Estimated by a model fitted to DFT

4H-SiC [P63mc], O on Si's site next to Sb on Si's site by ML-HSE06 hybrid DFT -> binding energy of the complex (neutral defects, isolated defects minus complex) 1.45 eV